crystal	symmetry	system	functional	ionization potential [eV]
C₁₃H₁₉NO₂	No. 2	(01-1) surface	ML-r2SCAN	5.05
Zn₄HfN₄	No. 62	(010) surface	ML-r2SCAN	4.68
Mg2NbN3	Cmme	(101) surface	ML-r2SCAN	4.67
InAsSe	Pnma	(011) surface	ML-r2SCAN+D4	5.40
Cd₂ZrO₄	No. 74	(110) surface	ML-r2SCAN	5.58
Tl₂CdGeS₄	No. 121	(103) surface	ML-r2SCAN+rVV10	5.22
Li6ZnGe3Te2S8	C2	(11-1) surface	ML-r2SCAN+rVV10	5.79
NiWO(PO₄)₂	No. 62	(100) surface	ML-r2SCAN	8.07
InSbS₃	No. 12	(112) surface	ML-r2SCAN+rVV10	5.87
Ag2ZnGeTe4	Pc	(010) surface	ML-r2SCAN+rVV10	5.23
CdIn₂GeN₄	No. 31	(010) surface	ML-r2SCAN	5.16
YSi2N3	C2/m	(100) surface	ML-r2SCAN	3.89